Surrogate-model predictions

alpha-Al2O3 (R-3c), extra, interstitial O atom beside an Ag_Al substitution
functional: surrogate HSE06
reaction energy gain for Ag_Al(0) + O_i(+1) → Ag_Al–O_i(+1): 1.03 eV